Rough figures, taken from calculations and perturbed at random.

Within approximate PBE0, the transition level above valence band (+1/0) for Fe incorporated on the Al sublattice in 2H-aluminum nitride comes to about 0.7 eV.
With the approximate PBE0 functional, the transition level above valence band (+1/0) for N on O's site next to Y on Hf's site in HfO2 (Pca21) works out to 2.20 eV.
The table lists the approximate r2SCAN transition level above valence band (+1/0) for the Si-Ti pair (Si$_{\mathrm{Hf}}$–Ti$_{\mathrm{Hf}}$) in o-hafnium dioxide (No. 29) as -0.25 eV.
Method: approximate PBE0; property: transition level above valence band (-3/-4); structure: W on Hf's site next to a vacancy of Hf in HfZrO4 (Pc, an ordered alloy) (remark: W_Hf–v_Hf(-4) may not be converged; W_Hf–v_Hf can rearrange into a lower defect; a level of W_Hf–v_Hf may be missing); value: about 4.4 eV.
Our approximate r2SCAN estimate of the transition level above valence band (-1/-3) for the Al-Mg pair (Al$_{\mathrm{Zr}}$–Mg$_{\mathrm{Hf}}$) in ordered Hf$_{0.5}$Zr$_{0.5}$O$_{2}$ (No. 7, ordered alloy phase) (remark: the host may rearrange around Al_Zr–Mg_Hf(-1); Al_Zr–Mg_Hf can rearrange into a lower defect) is 0.9 eV.
The table lists the approximate PBE0 transition level above valence band (+1/0) for the Li-Ti pair (Li$_{\mathrm{Mg}}$–Ti$_{\mathrm{Mg}}$) in magnesia (No. 225) as about 4.1 eV.
For B on Be's site next to B on Be's site in wurtzite BeO (P63mc) (remark: the host may rearrange around B_Be–B_Be(-4); B_Be–B_Be(-4) may not be converged; B_Be–B_Be(-6) has rearranged away from the named sites; some electrons of B_Be–B_Be(-6) may be the host's own; B_Be–B_Be(-6) may not be converged), we find the approximate HSE06 transition level above valence band (-4/-6) to be 8.78 eV.
With the approximate PBE0 functional, the transition level above valence band (0/-1) for the B-Ge pair (B$_{\mathrm{Si}}$–Ge$_{\mathrm{Si}}$) in β-silicon nitride (No. 176) works out to about 1.04 eV.
For Si incorporated on the Al sublattice in α-aluminium oxide (remark: some electrons of Si_Al(-2) may be the host's own; some electrons of Si_Al(-3) may be the host's own), the transition level above valence band (-2/-3) at the approximate PBE0 level of theory is about 8.3 eV.
For reference, the approximate HSE06 transition level above valence band (+5/+3) for the N-S pair (N$_{\mathrm{O}}$–S$_{\mathrm{O}}$) in m-hafnium dioxide (remark: N_O–S_O(+5) may not be converged; the host may rearrange around N_O–S_O(+3); a level of N_O–S_O may be missing) is 1.70 eV.
This section concerns the B-Si pair (B$_{\mathrm{Si}}$–Si$_{\mathrm{Hf}}$) in zircon-type hafnium orthosilicate (remark: the host may rearrange around B_Si–Si_Hf(+2)), whose transition level above valence band (+2/0) in approximate r2SCAN is about -0.33 eV.
This section concerns the N-vacancy pair (N$_{\mathrm{C}}$–V$_{\mathrm{Si}}$) in 3C-silicon carbide (No. 216), whose transition level above valence band (0/-1) in approximate r2SCAN is 1.31 eV.
Here the transition level above valence band (0/-2) for the Mg-Zr pair (Mg$_{\mathrm{Hf}}$–Zr$_{\mathrm{Hf}}$) in monoclinic hafnium dioxide is given by approximate r2SCAN as 0.51 eV.
For a system consisting of the Al-Si pair (Al$_{\mathrm{Ge}}$–Si$_{\mathrm{Ge}}$) in hexagonal germanium oxide, the approximate HSE06 transition level above valence band (+1/0) is 0.54 eV.
The predicted transition level above valence band (+3/+1) for the N-Si pair (N$_{\mathrm{O}}$–Si$_{\mathrm{Hf}}$) in hafnium dioxide (No. 29), using approximate HSE06, is about 2.46 eV.
Approximate r2SCAN | Be on Ga's site next to a vacancy of As in CuAu-I ordered InGaAs2 (P-4m2, an ordered alloy) | transition level above valence band (+2/0) | -0.5 eV
As for the F-vacancy pair (F$_{\mathrm{O}}$–V$_{\mathrm{O}}$) in cubic scandium(III) oxide (No. 206), the transition level above valence band (+1/0) with approximate PBE0 comes out at 5.46 eV.
Within the approximate HSE06 approximation, the transition level above valence band (-3/-4) for Ge vacancy in rutile GeO2 (P42/mnm) (remark: v_Ge(-4) may not be converged; v_Ge can rearrange into a lower defect) takes the value about 1.45 eV.
